- TaAlSiNi2Ge2Pt [Pmn21, No. 31]: ML-r2SCAN meta-GGA predicted bandgap 0.00 eV
- Na2Li2TiSnS6 [I-4m2]: ML-r2SCAN meta-GGA (remark: without LO-TO splitting) highest optical phonon frequency at Γ 409 cm^-1
- Sr5ZnO6 [C2/m], (20-3) surface, from the bulk band edges: ML-HSE06 hybrid DFT valence band maximum below the vacuum level 4.58 eV
- Al (aluminum), dilute-limit Nb incorporation: ML-r2SCAN meta-GGA heat of solution ΔH_sol from the pure element -1.10 eV
- Pd8Ga2Se [C2/m], (10-1) surface: ML-r2SCAN+rVV10 specific surface energy 1.48 J m-2
- amorphous B61Al27Si8Mg4 oxide: ML-r2SCAN with HSE06's shift (remark: a learned potential made the glass; this method failed a lab check) predicted Tauc optical gap 7.18 eV
- RhAlSr2O6 [P63/mmc, No. 194], Rh vacancy migration, path: the easiest: ML-r2SCAN+rVV10 on a learned potential's paths Em 2.46 eV
- Cd2SeTe (001) with a PdH overlayer: ML-r2SCAN with HSE06 band edges (remark: this method failed a lab check) n-type Schottky barrier height 0.08 eV
- Ba4As2P [I-42d, No. 122]: ML-r2SCAN+rVV10 predicted bandgap 0.00 eV
- Mn2Co2Si2P4O16(OH)2·4H2O [P-1, No. 2]: ML-HSE06 hybrid DFT predicted bandgap 4.87 eV
- Bi2Cu2Mg [P21/m, No. 11]: ML-r2SCAN+rVV10 predicted bandgap 0.00 eV
- PtSn2 on SiGe(110): ML-r2SCAN meta-GGA interfacial energy 0.69 J m-2